Surrogate-model predictions

Compound  Space group  System  Functional  Remark  Result
anatase O2Ti  I41/amd  La_{Ti}–La_{Ti}  surrogate HSE06  shallow levels aren't counted  transition level above valence band (0/-2) 1.22 eV
baddeleyite (O2Zr)  -  Sn_{Zr}–Be_{Zr}  ML-predicted HSE06  shallow levels aren't counted  transition level above valence band (-2/-4) 4.37 eV
HfO2  Pca21  Al on Hf's site next to As on O's site  ML-HSE06  shallow levels aren't counted  transition level above valence band (-1/-2) 2.99 eV
Si  -  Zn_{Si}–Ti_{Si}  surrogate HSE06  shallow levels aren't counted  transition level above valence band (-1/-2) 0.91 eV
alpha-Al2O3  R-3c  Cd on Al's site next to Zr on Al's site  surrogate HSE06  shallow levels aren't counted  transition level above valence band (-1/-2) 7.72 eV
monoclinic HfO4Zr  Pc  Cr_{i}–Al_{Hf}, an ordered alloy  ML-estimated HSE06  shallow levels aren't counted  transition level above valence band (+3/+2) 1.63 eV
GaN  -  N_{i}–V_{Ga}  ML-estimated HSE06  shallow levels aren't counted  transition level above valence band (+2/+1) 0.73 eV
4H-CSi  -  N_{i}–Cu_{C}  surrogate HSE06  shallow levels aren't counted  transition level above valence band (+2/+1) 0.3 eV